Learned estimates of DFT results (not calculations):

Pr2SnTiO6 (space group P2_1/c, monoclinic); ML-r²SCAN+U and HSE06; static permittivity: 42.5